Surrogate-model predictions for materials that may not exist:

KCS (Pmmn)
functional: ML-HSE06
estimated E_g: 1.93 eV

Cu₂ZrBr₆ (No. 148)
functional: ML-HSE06
estimated E_g: 2.39 eV